FeCo2IrPt2 in Cmmm, neutral Fe vacancy, Fe-rich / ML-r2SCAN / formation energy: 2.0 eV
monoclinic yttrium oxyorthogermanate in C2/c, no. 15, v<sub>Y</sub><sup>0</sup> center, Y-rich / ML-r2SCAN / formation energy: 14.1 eV
monoclinic Sc<sub>4</sub>C<sub>7</sub> in P2<sub>1</sub>/c, no. 14, v<sub>C</sub><sup>0</sup> center, C-rich / ML-r2SCAN / formation energy: 0.6 eV
hexagonal Nb<sub>3</sub>SbTe<sub>3</sub> in P6<sub>3</sub>/m, no. 176, v<sub>Te</sub><sup>0</sup> center, Te-rich / ML-r2SCAN / formation energy: 3.3 eV
cubic NbCu<sub>3</sub>Te<sub>4</sub> in P-43m, no. 215, v<sub>Cu</sub><sup>0</sup> center, Cu-rich / ML-r²SCAN+rVV10 / formation energy: 0.9 eV
cubic ordered Zn<sub>0.75</sub>Cd<sub>0.25</sub>S in P-43m, no. 215, v<sub>S</sub><sup>0</sup> center, S-rich / ML-r²SCAN+rVV10 / formation energy: 3.4 eV
orthorhombic CuAgSr in Pnma, no. 62, v<sub>Cu</sub><sup>0</sup> center, Cu-rich / ML-r2SCAN / formation energy: 0.2 eV
orthorhombic Ru<sub>3</sub>B in Pnma, no. 62, v<sub>Ru</sub><sup>0</sup> center, Ru-rich / ML-r2SCAN / formation energy: 1.6 eV